Predictions of a model fitted to DFT (not simulated directly)

1. ThBeVPO8 (I-4m2): ML-r²SCAN predicted energy band gap 3.0 eV